# Predictions of a model fitted to DFT for materials that may not exist (not calculations)

Ag2ZnGeTeS3 [Fdd2] | ML-HSE06 | magnetic moment 0.00 μB/atom
SbPSe [Pnma], calculated at 300 K | ML-r2SCAN+rVV10 | κ_L 3.1 W/m·K
BaAl2Se4 [Pnma] | ML-r2SCAN | summed IR intensity ΣI_IR 2271 km/mol
TiCa3Ni8 [R3m] | ML-r2SCAN | reflectance at a wavelength of 633 nm 64 %
Ba7Mn(LaO3)6 [R-3] | ML-r2SCAN+U and HSE06 | birefringence 0.03
C8H20N14Ni [P-1] | ML-r2SCAN+rVV10 | estimated rate of change of the minimum vertical gap with the natural logarithm of volume 1.2 eV
Nb15CuSn12Pd2 [P1] | ML-r2SCAN+rVV10 | speed of longitudinal sound waves 5.0 km/s
MgHgSe2 [P3m1], interstitial H, in the growth that favours it most | ML-r2SCAN+rVV10 with HSE06 band edges (remark: further charges may be stable) | formation energy (charge -1, Fermi level at VBM) 3.1 eV
PdW2C [R-3m] | ML-r2SCAN | volume 13 Å^3/atom
LaBiV2O8 [I-4] | ML-HSE06 | bandgap calculated with spin–orbit coupling (SOC) 3.6 eV
Sr2TeF8 [Imm2] | ML-r2SCAN shifted to the HSE06 gap + spin-orbit coupling | refractive index at 589 nm for light polarized along c 1.6
SrAlH5 [Pnma] | ML-r2SCAN | estimated lowest direct energy gap with spin–orbit effects 3.5 eV